compound; space group; theory; longitudinal elastic wave velocity (vl) [km s⁻¹]
AgLa2HO3; Immm; ML-DFT (r2SCAN); 5.0
RhPd2F8; C2/m; ML-r2SCAN+U; 3.7
Rb₄Cu₂HgO₄; C2/m; ML-r2SCAN+U; 2.8
Au3Cr4Ge2; C2/m; ML-DFT (r2SCAN); 3.7
CaCu2Si; R-3m; ML-DFT (r2SCAN); 5.3
Sc3Ni2Zn2; C2/m; ML-DFT (r2SCAN); 5.1
Sr₃Sn₂MoO₉; C2/m; ML-r2SCAN+U; 6.7
ZrTiPtO₆; Pm-3; ML-DFT (r2SCAN); 7.1
Ga₆CoAs₄SeO₁₉; P2₁/c; ML-DFT (r2SCAN); 5.6
Sr₂Y₁₄Ho₇HfC₁₆; P-43m; ML-DFT (r2SCAN); 4.9
ZnGa₂Sn₁₂P₃; Pc; ML-DFT (r2SCAN); 3.9
Zr₃MoRu₂; P4/mmm; ML-DFT (r2SCAN); 5.6
Ir₂PdIn₃; Pmc2₁; ML-DFT (r2SCAN); 4.1
Ca4P2Te; Cmme; ML-r2SCAN+rVV10; 5.1
WPd₆Zn₂; C2/m; ML-DFT (r2SCAN); 4.7
Sn2CuAu4; I4/mmm; ML-DFT (r2SCAN); 3.1
BaMn₂(P₂O₇)₂; P-1; ML-r2SCAN+U; 5.6
Ti4GeC2S; P-6m2; ML-DFT (r2SCAN); 8.2
YCa₂O₄Cl; P4/mmm; ML-DFT (r2SCAN); 6.0
Li₃Al₂Bi₃Se₁₅; C2/c; ML-r2SCAN+rVV10; 2.9
SrSb₂F₁₂; P-1; ML-r2SCAN+rVV10; 3.4
CaCdSi; P63/mmc; ML-DFT (r2SCAN); 4.9
CeMg₅InGaPt; Pnma; ML-DFT (r2SCAN); 4.3
LiPd₂Al₄; Fd-3m; ML-DFT (r2SCAN); 6.1